Compound & Space group & System & Method & Result \\
\hline
NaPbP3O9 & P21/c, monoclinic & at T = 300 K & ML-DFT (r2SCAN) & isotopically pure lattice thermal conductivity 1.0 W/(m K) \\
Ba2GePAu4Se8 & I222, orthorhombic & at T = 300 K & ML-r²SCAN+rVV10 & isotopically pure lattice thermal conductivity 0.6 W/(m K) \\
Sr3Ca3CO8 & C2/m, monoclinic & - & ML-DFT (r2SCAN) & mean lattice thermal conductivity with one isotope of each element at 300 K by the Boltzmann equation in r2SCAN 3.2 W/(m K) \\
Sr2MgAg18O12 & Cmmm, orthorhombic & at T = 300 K & ML-DFT (r2SCAN) & isotopically pure lattice thermal conductivity 1.0 W/(m K) \\
Ra3Al4O9 & P-1, triclinic & at T = 300 K & ML-DFT (r2SCAN) & isotopically pure lattice thermal conductivity 2.1 W/(m K) \\
Sr2SiAg4GeSe2S6 & P1, triclinic & - & ML-DFT (r2SCAN) & mean lattice thermal conductivity with one isotope of each element at 300 K by the Boltzmann equation in r2SCAN 0.5 W/(m K) \\
Sr6Sb2AsN & P21/c, monoclinic & at T = 300 K & ML-r²SCAN+rVV10 & isotopically pure lattice thermal conductivity 1.0 W/(m K) \\
BaBe2Al2N4 & Cm, monoclinic & at T = 300 K & ML-DFT (r2SCAN) & isotopically pure lattice thermal conductivity 17 W/(m K) \\
Ra3In7GeS13 & P42nm, tetragonal & at T = 300 K & ML-DFT (r2SCAN) & isotopically pure lattice thermal conductivity 0.6 W/(m K) \\
Rb4AlZnAgHg & P42/m & at 300 K & ML-r²SCAN+rVV10 & isotopically pure lattice thermal conductivity 0.4 W/(m K) \\
nickel metavanadate & P321, trigonal & at T = 300 K & ML-r²SCAN+U & isotopically pure lattice thermal conductivity 4 W/(m K) \\
CsEuO2 & R-3m & at 300 K & ML-DFT (r2SCAN) & isotopically pure lattice thermal conductivity 5 W/(m K) \\